Machine-learning estimates, not calculations

{"formula": "wurtzite AlN", "case": "Ga substituting for N immediately neighbouring O substituting for N", "xc": "ML-HSE06", "remark": "shallow levels aren't counted", "transition level for 0/-1 relative to the VBM [eV]": 3.93}
{"formula": "hexagonal La2O3", "sg": "P-3m1", "case": "As on O's site next to interstitial vanadium (V, which isn't a vacancy)", "xc": "estimated hybrid DFT (HSE06)", "remark": "shallow levels aren't counted", "ε(+/0) − Ev [eV]": 3.44}
{"formula": "crystalline InGaZnO4, with Ga and Zn ordered in rows", "case": "As on the O sublattice immediately neighbouring substitutional Ca on the Ga site", "xc": "surrogate HSE06", "remark": "shallow levels aren't counted", "ε(+4/+2) − E_V [eV]": 1.3}
{"formula": "diamond cubic Si", "sg": "Fd-3m", "case": "Cl_i-Mn_i complex", "xc": "ML-estimated HSE06", "remark": "shallow levels aren't counted", "E(+1/0) − E_VBM [eV]": 0.75}
{"formula": "zinc-blende SiGe", "sg": "F-43m", "case": "B substituting for Si next to a Si_i interstitial, an ordered alloy", "xc": "surrogate HSE06", "remark": "shallow levels aren't counted", "transition level for +1/-1 relative to the VBM [eV]": 0.85}
{"formula": "monoclinic HfO2", "case": "complex of As substituting for Hf and a Li_i interstitial", "xc": "ML-predicted HSE06", "remark": "shallow levels aren't counted", "transition level above valence band (0/-2) [eV]": 4.41}
{"formula": "4H-SiC", "case": "Y-on-C substitution next to substitutional S on the C site", "xc": "surrogate HSE06", "remark": "shallow levels aren't counted", "+3/+2 level, VBM-referenced [eV]": 0.69}
{"formula": "bulk 2H-WS2", "case": "molybdenum in place of one tungsten atom next to an extra, interstitial copper atom", "xc": "ML-HSE06", "remark": "shallow levels aren't counted", "+1/0 thermodynamic level (from VBM) [eV]": 1.25}
{"formula": "baddeleyite (ZrO2)", "case": "Ba_Zr-Hf_Zr complex", "xc": "ML-estimated HSE06", "remark": "shallow levels aren't counted", "thermodynamic 0/-2 level above the valence band [eV]": 1.59}
{"formula": "β-Ga2O3", "sg": "C2/m", "case": "As substituting for O directly beside Zn on the Ga sublattice", "xc": "ML-estimated HSE06", "remark": "shallow levels aren't counted", "transition level for -1/-2 relative to the VBM [eV]": 3.28}
{"formula": "wurtzite GaN", "case": "phosphorus substituting for gallium next to substitutional sulfur on the nitrogen sublattice", "xc": "surrogate HSE06", "remark": "shallow levels aren't counted", "+3/+1 level, VBM-referenced [eV]": 1.91}
{"formula": "diamond", "case": "Bi on C's site next to interstitial N", "xc": "surrogate HSE06", "remark": "shallow levels aren't counted", "(+2/+1) level measured from the valence band maximum [eV]": 0.57}
{"formula": "bulk 2H-MoS2", "case": "P at a site normally held by S adjacent to Mg substituting for Mo", "xc": "surrogate HSE06", "remark": "shallow levels aren't counted", "transition level for 0/-1 relative to the VBM [eV]": 0.23}
{"formula": "α-quartz SiO2", "case": "nearest-neighbor pair of interstitial Li and a Sr atom occupying a Si site", "xc": "ML-HSE06", "remark": "shallow levels aren't counted", "(+2/+1) level measured from the valence band maximum [eV]": 0.39}
{"formula": "α-Al2O3", "case": "Ca_Al-Mo_Al pair", "xc": "surrogate HSE06", "remark": "shallow levels aren't counted", "position of the +1/0 level above the VBM [eV]": 3.12}
{"formula": "2H-WSe2", "sg": "P63/mmc", "case": "Ga on the W sublattice immediately neighbouring substitutional Te on the Se site", "xc": "estimated HSE06", "remark": "shallow levels aren't counted", "-1/-2 level relative to the VBM [eV]": 0.61}
{"formula": "hexagonal BN", "case": "substitutional Re on the B site in the first coordination shell of a single Cu interstitial", "xc": "ML-estimated HSE06", "remark": "shallow levels aren't counted", "position of the +3/+2 level above the VBM [eV]": 0.98}
{"formula": "rhombohedral LaAlO3", "case": "Si substituting for Al immediately neighbouring Y occupying one La site", "xc": "surrogate HSE06", "remark": "shallow levels aren't counted", "ε(+2/+1) referenced to the valence band edge [eV]": 0}
{"formula": "rutile TiO2", "case": "Li interstitial beside substitutional W on the Ti sublattice", "xc": "ML-predicted HSE06", "remark": "shallow levels aren't counted", "+1/0 charge-state transition energy above the VBM [eV]": 3.29}
{"formula": "cubic Sc2O3", "case": "Ba_Sc-V_O complex", "xc": "surrogate HSE06", "remark": "shallow levels aren't counted", "location of ε(+1/0) above the valence band edge [eV]": 3.97}
{"formula": "zircon-type HfSiO4", "case": "substitutional Ni on the Si site with substitutional Al on the Si site as its nearest neighbour", "xc": "estimated HSE06", "remark": "shallow levels aren't counted", "0/-1 level, VBM-referenced [eV]": 1.09}
{"formula": "rutile GeO2", "case": "nearest-neighbour configuration of Te occupying one O site and Si on the O sublattice", "xc": "ML-estimated HSE06", "remark": "shallow levels aren't counted", "transition level above valence band (+8/+6) [eV]": 0.07}
{"formula": "cubic Y2O3", "case": "N_O substitutional defect immediately neighbouring substitutional Na on the Y site", "xc": "ML-predicted HSE06", "remark": "shallow levels aren't counted", "-2/-3 level relative to the VBM [eV]": 3.48}
{"formula": "beta-Si3N4", "sg": "P63/m", "case": "Sn at a site normally held by Si as a nearest neighbour of the Cr_i defect", "xc": "ML-predicted HSE06", "remark": "shallow levels aren't counted", "ε(-1/-2) referenced to the valence band edge [eV]": 4.95}